| Formula | Symmetry | Theory | Remark | Result |
|---|---|---|---|---|
| La2OSe2 | Ibam | ML-DFT (r2SCAN) | - | energy offset of the second conduction band from the first 1.25 eV |
| amorphous Si63Ta25B12 oxynitride with 68% N | - | ML-r2SCAN with HSE06's shift | a learned potential made the glass; this method failed a lab check | n (λ = 633 nm) 2.096 |
| Mg4Pd | Ccce | ML-DFT (r2SCAN) | - | min. plasma freq. 5.48 eV |
| BiCoSm | F-43m | ML-DFT (r2SCAN) | - | 650 nm reflectance 43.6 % |
| Sn2MgSrO6 | P4_2/nmc | ML-DFT (r2SCAN) | - | polaron binding energy for holes 304 meV |
| Lu3Gd5O12 | P2/c | ML-DFT (r2SCAN) | - | largest atomic magnetic moment 7.0 μB |
| Ca5Zn4FeCuPt2 | Cm | ML-DFT (r2SCAN) | - | small-sphere absorption in water over the 400–700 nm range 25.0 μm²/μm³ |
| CuSc3O | Cmcm | ML-DFT (r2SCAN) | - | ε2^inter(2 eV) 11.9 |
| Hg3K2Se4 | C2/c | ML-r2SCAN+rVV10 | - | average phonon frequency ⟨ω⟩ 98 1/cm |
| Ir5Hg3AuAg15 | P-3m1 | ML-DFT (r2SCAN) | - | ρ 13.5 g/cc |
| Ga2Au2CaCuO8 | Pm | ML-DFT (r2SCAN) | - | relative change in magnetic moment per unit volumetric strain, (dM/M)/(dV/V) 0.08 |
| K3Ga5Mg2Se10 | Pnnm | ML-r2SCAN+rVV10 shifted to the HSE06 gap | - | Δn (long-wavelength limit) 0.079 |
| Ga2Cd3Te6 | P6_3/mmc | ML-hybrid DFT (HSE06) | - | electronic polarizability 64.7 Å³ per formula unit |
| CaCo2O4 | C2/m | ML-r2SCAN+U | - | saturation magnetization 0.004 T |
| LiO2F2 | C2/m | ML-r2SCAN+rVV10 shifted to the HSE06 gap | - | E_onset (direct absorption, α = 10/μm) 2.40 eV |
| Ba4Al4Sn6SbAsRu4 | C2 | ML-DFT (r2SCAN) | - | color coordinate L* 73.5 |